Calculated results with some random noise added

Crystal  Space group  System  Theory  Remark  Result
β-gallium sesquioxide  -  Hf_{Ga}-V_{Ga} complex  approximate HSE  the host may rearrange around Hf_Ga–v_Ga(+1); Hf_Ga–v_Ga can rearrange into a lower defect  E(+1/0) - E_VBM 0.28 eV
HfO2 (hafnium(IV) oxide)  Pca2_1  C_{O}-C_{O} complex  approximate HSE  the host may rearrange around C_O–C_O(+8); C_O–C_O(+8) may not be converged; the host may rearrange around C_O–C_O(+6); C_O–C_O(+6) may not be converged; a level of C_O–C_O may be missing  E(+8/+6) - E_VBM 2.16 eV